According to an ML model of a dielectric-dependent hybrid + spin-orbit coupling, a KTa0.25Sb0.75O3/PbTiO3 heterostructure grown on BiAl0.75Sc0.25O3(001) (remark: this method failed a lab check) has an electron barrier from the first layer into the second of 0.4 eV.
At the ML-r²SCAN+D3 level, amorphous Ga–As (39 at.% Ga and 61 at.% As) (remark: a learned potential made the glass) shows an estimated gap without tail states of 1.6 eV.
At the ML-DFT-r2SCAN level, Pt5CdAs in P4/mmm shows an energy of formation of -0.3 eV per atom.
According to ML-r²SCAN+rVV10, amorphous titanium silicon hafnium oxide (Si/(Ti+Si+Hf) = 0.14, Hf/(Ti+Si+Hf) = 0.14) (remark: a learned potential made the glass) has a Young's modulus of 116 GPa.
According to ML-r²SCAN+rVV10, SnTe(100) with a rhombohedral CuAlO2(01-12) overlayer (remark: this method failed a lab check) has a work of separation of 0.5 J/m².
At the ML-HSEsol level, BeZnGa2As2Te2 in P2221 shows a static permittivity of 11.
At the ML-DFT-r2SCAN level, tetragonal ZrV2Mn3 in No. 123 shows a plasma frequency of 4.1 eV.
According to ML-DFT-r2SCAN, tetragonal Ni9Ge3Te3Pd5 in No. 123 has a mean linear thermal expansion at 300 K of 15 ppm/K.
According to ML-r²SCAN with hybrid band edges, amorphous Si0.6Sc0.4O1.8 in contact with MoTe2 monolayer (remark: a learned potential made the glass; this method failed a lab check) has an electron barrier of 2.1 eV.
According to ML-HSE06 on a learned potential's paths, O migration by the vacancy mechanism in CeZr3O8 in P1 (charge: -2, path: the easiest) has a migration barrier of 0.5 eV.
At the ML-DFT-r2SCAN level, the (011) surface of BeGeAsP in I212121 shows an ionization potential of 5.1 eV.
At the ML-r²SCAN+rVV10 level, Cu(111)/TiS3 monolayer shows a unrelaxed work of separation of 1.3 J/m².